Ti(0001)/ζ-Fe2N-structured Mo<sub>2</sub>C(101) by ML-r2SCAN+rVV10 (remark: this method failed a lab check) -> work of adhesion (at most twice the metal's surface energy) 4.89 J/m²
Sr<sub>2</sub>Ti<sub>3</sub>O<sub>8</sub> (space group #200) by ML-r2SCAN+U and HSE06 -> ionic permittivity 137
Ti<sub>5</sub>Mg<sub>3</sub>C (space group #193) by ML-r2SCAN -> absorption of a small sphere in water (400 to 700 nm) 18.0 μm²/μm³
double perovskite Ca<sub>2</sub>MgWO<sub>6</sub>, Li atom occupying a Ca lattice site (Li<sub>Ca</sub>) by ML-r2SCAN with HSE06 band edges (remark: further charges may be stable) -> transition level below conduction band (0/-1) 3.66 eV